# Predictions of a model fitted to DFT for real and hypothetical materials (not first-principles results)

When amorphous scandium yttrium oxynitride (Sc$_{0.51}$Y$_{0.49}$O$_{0.947}$N$_{0.368}$) is calculated with an ML model of a learned potential, the density is 4.45 g/cm3.